Properties predicted by machine learning (not calculations).

Q: What does ML-HSE06 hybrid DFT give for RbGaO2 (Pbca) (remark: without LO-TO splitting)?
A: The highest zone-center phonon frequency is 810 cm-1.

Task: estimate the ML-r2SCAN on a learned potential's paths result for interstitial Al diffusion in In3AlP4 (indium aluminum phosphide) (P-43m) (ion charge: 3, path: the easiest).
Answer: migration barrier 1.59 eV